Approximate values: calculated results with some random noise added.

The table lists the approximate r²SCAN association energy for (B_Mg-B_Mg)⁻¹ from B_Mg⁻¹ + B_Mg⁰ (positive means attraction) for B on Mg's site next to B on Mg's site in MgO (Fm-3m) as 4.40 eV.
Within approximate r²SCAN, the association energy for (Hf_Zr-Nb_Zr)⁰ from Hf_Zr⁰ + Nb_Zr⁰ (positive means attraction) for the Hf_Zr-Nb_Zr complex in monoclinic zirconium dioxide comes to about 0.16 eV.
The short answer is that the approximate PBE0 association energy for (Na_Zn-V_O)⁺¹ from Na_Zn⁻¹ + V_O⁺² (positive means attraction) for the Na_Zn-V_O complex in wurtzite zinc oxide (remark: a level of Na_Zn may be missing) is 1.26 eV.
For the Ge_Al-V_O complex in α-aluminum oxide (No. 167) (remark: Ge_Al–v_O can rearrange into a lower defect), we find the approximate r²SCAN association energy for (Ge_Al-V_O)⁻¹ from Ge_Al⁻¹ + V_O⁰ (positive means attraction) to be 2.0 eV.
What does approximate r²SCAN give for the association energy for (V_O-V_Si)⁻³ from V_O⁰ + V_Si⁻³ (positive means attraction) of a vacancy of O next to a vacancy of Si in Si2N2O (Cmc21) (remark: v_O–v_Si(-3) may not be converged; v_Si(-3) may not be converged; v_Si can rearrange into a lower defect)? 2.51 eV.
For a system consisting of the Ca_Al-La_Al complex in α-aluminum oxide (remark: the host may rearrange around Ca_Al–La_Al(+1)), the approximate r²SCAN association energy for (Ca_Al-La_Al)⁺¹ from Ca_Al⁰ + La_Al⁺¹ (positive means attraction) is about 0.7 eV.
Note that the approximate r²SCAN association energy for (Be_Si-Ti_Si)⁻² from Be_Si⁻² + Ti_Si⁰ (positive means attraction) for the Be_Si-Ti_Si complex in 4H-silicon carbide is -0.3 eV.
